Estimated by a model fitted to DFT

monoclinic hafnium oxide, Al_Hf–Hf_i
functional: surrogate HSE06 hybrid DFT
remark: shallow levels aren't counted
(+/2+) defect level above the top of the valence band: 4 eV

4H-silicon carbide, P_C–V_Si
functional: ML-predicted HSE06 hybrid DFT
remark: shallow levels aren't counted
(0/+) defect level above the top of the valence band: 0.45 eV

cubic yttrium oxide, Ge_Y–Li_Y
functional: ML-HSE06 hybrid DFT
remark: shallow levels aren't counted
(+/2+) defect level above the top of the valence band: 0.59 eV

zinc blende ZnSe, F_Se–Sr_Zn
functional: ML-predicted HSE06 hybrid DFT
remark: shallow levels aren't counted
(-/+) defect level above the top of the valence band: 2.18 eV

h-BN (P63/mmc), Cu on B's site next to a vacancy of N
functional: ML-HSE06 hybrid DFT
remark: shallow levels aren't counted
(0/+) defect level above the top of the valence band: 0.56 eV

zinc blende indium phosphide, La_In–P_i
functional: ML-HSE06 hybrid DFT
remark: shallow levels aren't counted
(2+/3+) defect level above the top of the valence band: 0.27 eV

cubic zinc sulfide, Br_S–Ga_S
functional: estimated HSE06 hybrid DFT
remark: shallow levels aren't counted
(0/+) defect level above the top of the valence band: 1.25 eV

zincite (zinc oxide), Fe_Zn–Fe_i
functional: ML-predicted HSE06 hybrid DFT
remark: shallow levels aren't counted
(2+/3+) defect level above the top of the valence band: 0.45 eV

MgO (Fm-3m), Nb on Mg's site next to Te on O's site
functional: ML-estimated HSE06 hybrid DFT
remark: shallow levels aren't counted
(2+/3+) defect level above the top of the valence band: 2.61 eV

cuprite cuprous oxide, F_O–Hf_Cu
functional: ML-predicted HSE06 hybrid DFT
remark: shallow levels aren't counted
(0/+) defect level above the top of the valence band: 0.25 eV

diamond cubic silicon, Ga_Si–Pd_Si
functional: surrogate HSE06 hybrid DFT
remark: shallow levels aren't counted
(-/0) defect level above the top of the valence band: 0.78 eV

zinc-blende AlAs (F-43m), Ti on Al's site next to W on Al's site
functional: estimated HSE06 hybrid DFT
remark: shallow levels aren't counted
(+/2+) defect level above the top of the valence band: 0.72 eV